C12H15NO6 (space group P21); ML-r2SCAN+rVV10; conduction-band effective mass: 9.0 m0
PdCl2 (space group Pnnm, orthorhombic); ML-r2SCAN+rVV10; conduction-band effective mass: 1.18 m0
Na3Fe4CoBr15F3 (space group I4/mmm); ML-r2SCAN+U+rVV10; conduction-band effective mass: 11.8 m0
Cr4Nb2Rb9S33 (space group P21/c, monoclinic); ML-r2SCAN+rVV10; conduction-band effective mass: 14.4 m0